Estimated by a model fitted to DFT

crystal; space group; case; theory; remark; result
α-Al2O3; -; Fe_Al-W_Al complex; ML-HSE06; shallow levels aren't counted; location of ε(+1/0) above the valence band edge 3.9 eV
wurtzite ZnO; -; Hf at a Zn site next to Nb substituting for Zn; ML-estimated HSE06; -; Fermi-level-dependent binding energy at mid-gap -1.77 eV
wurtzite GaN; P63mc; Hf on Ga's site next to a vacancy of Ga; surrogate HSE06; -; binding energy of the complex formed via Hf_Ga(+1) + v_Ga(-2) → Hf_Ga–v_Ga(-1) 1.49 eV
alpha-quartz SiO2; -; Na_Si substitutional defect paired with a single O interstitial at nearest-neighbour distance; estimated HSE06; -; binding energy for Na_Si(-3) + O_i(0) → Na_Si–O_i(-3) 1.12 eV
ferroelectric orthorhombic HfO2; -; C at an O site next to W substituting for Hf; ML-HSE06; -; binding energy for C_O(-2) + W_Hf(-4) → C_O–W_Hf(-6) -0.6 eV
AlAs; -; -4 state of the Sr_Al–V_Al complex, zinc-blende; ML-estimated r2SCAN; -; rate-limiting migration barrier 2.34 eV
3C-SiC; F-43m; Ag occupying one C site as a nearest neighbour of a single C atom replacing Si; estimated HSE06; -; fixed-charge binding energy (q = +1) 2.42 eV
wurtzite AlN; P63mc; single Hf atom replacing Al with a single Na atom replacing Al as its nearest neighbour; surrogate HSE06; shallow levels aren't counted; ε(0/-1) − E_V 1.25 eV